Neural-network predictions for known or invented materials (not calculations)

MgGa2ZrO6 (R-3) / ML-r²SCAN / cohesive energy Ec 5.7 eV/atom
C6H7VSe3 (P212121) / ML-r2SCAN+rVV10 / cohesive energy Ec 4.6 eV/atom
SrCa2Ga3As3O3 (P1) / ML-r²SCAN / cohesive energy Ec 4.4 eV/atom
Sc3AlIn2Pb3S12 (P-1) / ML-r²SCAN / cohesive energy Ec 4.3 eV/atom
RbK(ClO4)2 (P-1) / ML-r²SCAN / cohesive energy Ec 3.0 eV/atom
CaPt4Au8 (I4/mmm) / ML-r²SCAN / cohesive energy Ec 4.2 eV/atom
LiSb3O8 (Immm) / ML-r2SCAN+rVV10 / cohesive energy Ec 4.4 eV/atom
KRaBiTeO6 (P42/mmc) / ML-r²SCAN / cohesive energy Ec 4.2 eV/atom
MnY4Cr5TcO28 (P1) / ML-r2SCAN+rVV10 / cohesive energy Ec 5.6 eV/atom
Sr3Ga3Sn2SbO14 (P321) / ML-r²SCAN / cohesive energy Ec 5.1 eV/atom
AlSI (P213) / ML-r2SCAN+rVV10 / cohesive energy Ec 3.7 eV/atom
Na2Ag2ThTe4 (C2/m) / ML-r²SCAN / cohesive energy Ec 3.5 eV/atom
Na2CdTiF8 (Cmmm) / ML-r²SCAN / cohesive energy Ec 4.4 eV/atom
Pd6HgTl (Fm-3m) / ML-r²SCAN / cohesive energy Ec 3.5 eV/atom
Sn2GeC (C2/c) / ML-r²SCAN / cohesive energy Ec 4.3 eV/atom
SrY27Si4N37 (P63mc) / ML-r²SCAN / cohesive energy Ec 6.2 eV/atom
NaAlSeO (P-3) / ML-r2SCAN+rVV10 / cohesive energy Ec 4.6 eV/atom
CoIrZn6 (Fmmm) / ML-r²SCAN / cohesive energy Ec 2.7 eV/atom
Nd3Pd2Zn (P4/mmm) / ML-r²SCAN / cohesive energy Ec 4.3 eV/atom
Ba2Co3N2 (Cmce) / ML-r²SCAN / cohesive energy Ec 4.3 eV/atom
Hg10H18CaI2N2O4 (P21/c) / ML-r2SCAN+rVV10 / cohesive energy Ec 2.4 eV/atom
Pd9Zn10 (Immm) / ML-r²SCAN / cohesive energy Ec 3.3 eV/atom
Ru9Al3B8 (P-62m) / ML-r²SCAN / cohesive energy Ec 6.3 eV/atom
LiBTe2 (P-3m1) / ML-r2SCAN+rVV10 / cohesive energy Ec 3.4 eV/atom